Sr₄Nb₂O₉ [P6₃/m], N on the O site (N_O) | ML-r²SCAN with HSE06 band edges (remark: further charges may be stable) | transition level above valence band (+1/0) 1.8 eV
Rb3AgTe2 [R-3c] | ML-r²SCAN+rVV10 | predicted band gap 2.3 eV
Ni₅Tl₃ [Pmma], neutral Ni vacancy (V_Ni), under nickel-rich conditions | ML-DFT-r2SCAN | formation energy -0.1 eV
Ti3MgRh [I4mm], (001) surface | ML-DFT-r2SCAN | surface energy 1.1 J/m²
ZrCoP [P6̄2m] | ML-DFT-r2SCAN | plasma frequency 1.7 eV
β-Lu2O3/β-AlIn0.25Ga0.75O3 on β-Ga2O3(−201) | an ML model of a dielectric-dependent hybrid with spin–orbit coupling (remark: this method failed a lab check) | electron barrier from the first layer into the second -1.1 eV
crystalline Ag₃Ni in contact with a-HfSiO₄ | ML-DFT-r2SCAN (remark: a learned potential made the glass) | unrelaxed work of separation 0.5 J/m²
CrC₅₃ [F4̄3m] | ML-DFT-HSE06 | formation energy 0.2 eV per atom
Ca₂MgO₂(SiO₃) [I4/m] | ML-DFT-HSE06 | electronic permittivity 3.0
Pd₄Cu₃Si(112) surface [I4/mmm] | ML-RPBE | adsorption energy of CO by RPBE -1.0 eV
InZr₆N₄ [Cmcm] | ML-r²SCAN+rVV10 | bulk modulus 193 GPa
PbMo₂TeO₉(100) surface [P2₁], from the bulk band edges | ML-DFT-r2SCAN | ionization energy 7.7 eV